Surrogate-model predictions

At the estimated HSE06 level, a Si–Na defect pair (Si_Hf–Na_i) in monoclinic hafnium dioxide in P21/c shows an association energy for (Si_Hf–Na_i)^0 formed from Si_Hf^- + Na_i^+ (> 0 is attractive) of 1.07 eV. At the estimated HSE06 level, a Sn–O defect pair (Sn_Si–O_i) in 4H-carborundum shows an association energy for neutral pair from neutral constituents (> 0 is attractive) of -0.11 eV.